Surrogate-model predictions

[surrogate r²SCAN+rVV10] rhombohedral InF3(11-20) with an antiperovskite Ti3AlC(100) overlayer (remark: this method failed a lab check: work of separation): work of separation = 2.4 J/m²
[surrogate r²SCAN+rVV10] α-ZnAl2S4(110) with a cubic LaPd3(110) overlayer (remark: this method failed a lab check: work of separation): work of separation = 1.6 J/m²